## BeZn2P2 (P42/nmc), temperature: 300
ML-r2SCAN meta-GGA results
lattice contribution to the thermal conductivity at 300 K (directional average, single isotope per element, r2SCAN + BTE): 3.22 W/m-K